Predictions of a model fitted to DFT for real and hypothetical materials (not first-principles results):

Ca4Ba3 (R32) / ML-PBEsol with spin–orbit coupling / electrical resistivity at 300 K 96 μΩ-cm
wakefieldite (VYO4), Zr at the Y position / an ML model of the study of a defect (r2SCAN+rVV10, against HSE06's band edges, with one trapped carrier's self-interaction removed) (remark: further charges may be stable) / formation energy of the defect with the Fermi level at mid-gap, under growth conditions that favour it -0.85 eV
film of hexagonal VB2(10-11) on cubic Ge(111) / ML-r2SCAN+rVV10 (remark: this method failed a lab check) / separation work 1.96 J/m²
Cs2UF8 (I4/mmm) / ML-r2SCAN meta-GGA / E_form -3.41 eV/atom
monolayer GeS contacted by 1T-TaSe2 / ML-r2SCAN+rVV10 with HSE06 band edges (remark: this method failed a lab check) / electron injection barrier 1.81 eV
Cu2YCsO5 (P4/mmm) / ML-r2SCAN meta-GGA / K_0 77 GPa
monolayer WSi2N4 contacted by Pb(110) / ML-r2SCAN+rVV10 with HSE06 band edges (remark: this method failed a lab check) / electron injection barrier 0.63 eV
Fe in the Cu matrix (T = 500 K) / ML-r2SCAN meta-GGA / GB segregation free energy -0.15 eV
amorphous Hf0.76Al0.14Si0.05Zr0.05O1.17N0.5 / ML-r2SCAN+rVV10 (remark: a learned potential made the glass) / volumetric mass density 8.63 g/cm³
amorphous Si41Ba26Zr18La15 oxide / ML-r2SCAN+rVV10 (remark: a learned potential made the glass) / Young's modulus 66 GPa
Al3Rh6Pd (Pmmm) / ML-r2SCAN meta-GGA / G 95 GPa
amorphous La2O3-Al2O3-SiO2 (molar ratio 34.7:34.7:30.5) / ML-r2SCAN meta-GGA (remark: a learned potential made the glass) / formation energy E_f -3.37 eV/atom